Machine-learning estimates for known or invented materials (not first-principles results):

ML-r²SCAN predicts that rhombohedral Ti<sub>4</sub>ZnN<sub>2</sub> [R-3m, No. 166] has an estimated electronic band gap of 0.00 eV.
ML-r²SCAN gives orthorhombic Gd<sub>2</sub>GeRuO<sub>8</sub> [Pnma, No. 62] (remark: without LO-TO splitting) a top zone-centre optical mode of 810 cm^-1.
ML-r2SCAN+rVV10 predicts that a-Hf<sub>13.4</sub>Zr<sub>12</sub>Si<sub>6.4</sub>Y<sub>3.5</sub>O<sub>56.3</sub>N<sub>8.4</sub> (remark: a learned potential made the glass) has a density (d) of 6.57 g/cc.
ML-r2SCAN+rVV10 gives monoclinic Na<sub>2</sub>Cu<sub>2</sub>PuSe<sub>4</sub> [C2/m, No. 12] a formation energy per atom of -1.10 eV per atom.
ML-r²SCAN gives RuW on amorphous ZrO2 (remark: a learned potential made the glass) a work per unit area to separate the interface without relaxation of 2.64 J m⁻².
ML-r2SCAN+rVV10 predicts that trigonal KNaThCl<sub>6</sub> [P-31c, No. 163] has an effective hole mass of 15.1 m_e.
ML-r²SCAN predicts that orthorhombic Y<sub>4</sub>Rh<sub>3</sub>Ge [Amm2, No. 38] has a bulk modulus of 94 GPa.
ML-r²SCAN predicts that NiTi2O2(PO4)2 [P21/c] has a static dielectric constant κ of 11.6.